# Output of a DFT surrogate for real and hypothetical materials (not calculations)

Crystal & Symmetry & Functional & Static dielectric constant ε0 \\
\hline
Ba6Ga2Co4O15 & P-1 & ML-r2SCAN+U and PBEsol+U & 18 \\
BaCa5O6 & C2/m & ML-PBE0 & 21 \\